Estimates, from a fitted model

Columns: ML-estimated band gap energy [electron-volts]; ML-estimated Debye temperature [K]; ML-estimated highest phonon frequency [cm⁻¹]; ML-estimated bulk modulus [GPa]
Na2SrReSnO6 1.73 429 734 111
Mg0.98Pb0.02S (F-43m) 4.81 482 291 71
Ba0.53Sr0.47Si2 1.20 327 444 40.8
HfSe1.95Te0.05 1.10 194 227 36.2
Rb0.85GdAg0.15S2 3.02 233 308 44.4
DySeI 2.85 155 198 23.6
Co4O3 1.75 417 550 172
Mg0.08Zn0.92O 3.42 432 583 138
Na2ZnSiS4 (Pc, monoclinic) 3.79 288 552 37.1
Zn0.85Ni0.15O 3.44 425 596 150
Yb0.9Y0.1H3 1.79 357 1673 54
Tb3ReN7 1.41 409 991 164
Nd3W0.9Cr0.1Cl3O6 3.30 334 790 105
Sn0.56Ge0.44Se 0.96 193 220 37.3
Rb2Hg6Se7 1.09 133 205 30.6
AgS2I 2.18 142 417 21.5